Surrogate-model predictions for known or invented materials

SrNa4Sb2 (R-3m, no. 166), As atom occupying a Sr lattice site (AsSr) by ML-r2SCAN with HSE06 band edges (remark: further charges may be stable) → transition level above valence band (0/-1) 0.9 eV